# Properties predicted by machine learning for known or invented materials

ML-DFT-HSE06 gives Mn5ScSr4O15 (No. 12) an estimated E_gap of 0.00 eV.
ML-r2SCAN+rVV10 predicts that Li2AgSbS4 (No. 121) has a ΔHf of -0.72 eV atom⁻¹.
ML-DFT-r2SCAN gives Li12MnO7 (R-3m) a ΔHf of -1.94 eV atom⁻¹.
ML-DFT-r2SCAN predicts that a dilute Si solute in Ba (P63/mmc) has a solution energy referenced to the solute's elemental chemical potential of -0.30 eV.
ML-r2SCAN+rVV10 with HSE06 band edges predicts that V(110) on LaAlO3(10−10) (rhombohedral perovskite structure) has a ΦBn of 1.37 eV.
ML-DFT-r2SCAN predicts that Pt8La3Si (No. 160) has an estimated E_gap of 0.00 eV.
ML-DFT-r2SCAN gives CuYO2 (No. 166) a direction-averaged phonon thermal conductivity of the isotopically pure crystal at 300 K from the Boltzmann transport equation with r2SCAN of 21.7 W/(m·K).
ML-DFT-r2SCAN gives a (100) slab of CdK2Ge (No. 63) a specific surface energy of 0.25 J m⁻².
ML-r2SCAN with HSE06 band edges predicts that the O_{N} defect in ordered Ga0.125Al0.875N (No. 8) (at the chemical potential limit most favorable to the defect) (remark: further charges may be stable) has a formation energy for EF in the middle of the band gap of 0.61 eV.
ML-r2SCANh predicts that Ba3CaGeN4 (C2) has a ΔHf of -0.70 eV atom⁻¹.
ML-r2SCAN+D4 predicts that BiBaBTe3 (No. 164) has a modulus of elasticity in shear of 11.4 GPa.
ML-DFT-r2SCAN predicts that a (0001) slab of ZnKP (No. 194) has an ionization potential of 1.21 eV.